ML-r²SCAN+rVV10 gives amorphous Al33La29Zr29Hf9 oxynitride with 33% N (remark: a learned potential made the glass) a formation energy of -2.9 eV/atom.
ML-r2SCAN gives NiCaB₂ [Cmcm, #63] an energy of formation of -0.3 eV/atom.
ML-r²SCAN+rVV10 gives the (10-14) surface of ScSTe3 [R-3] an ionization energy of 5.2 eV.
ML-r²SCAN+rVV10 with HSE06 band edges gives Cu(111)/MgSiN₂(010) (β-NaFeO2 structure) an electron barrier of 3.0 eV.